USn2I8 in C2/m was studied in ML-r²SCAN+rVV10, where its mean electron effective mass equals 8.2 m_e.

Al2Ga4Si2O13 in Cm was studied in ML-r2SCAN, where its mean electron effective mass equals 0.40 m_e.

Mg5CdTe5S in P1 was studied in ML-r²SCAN+rVV10, where its mean electron effective mass equals 0.221 m_e.

Within ML-r²SCAN+U, monoclinic CoO4Sr2Zn in P21/c is found to have a mean electron effective mass of 0.45 m_e.

monoclinic LaO8TlW2 in P2 was studied in ML-r2SCAN, where its mean electron effective mass equals 3.0 m_e.

Within ML-r2SCAN, triclinic Ca6Mg5O36Sc2Si11 in P1 is found to have a mean electron effective mass of 1.51 m_e.

Within ML-r²SCAN+rVV10, orthorhombic B2O6Rb3Y in Pnnm is found to have a mean electron effective mass of 0.55 m_e.

trigonal Al2BP3Si24 in P321 was studied in ML-HSE06 with spin-orbit coupling where it matters, over all directions, where its mean electron effective mass equals 0.37 m_e.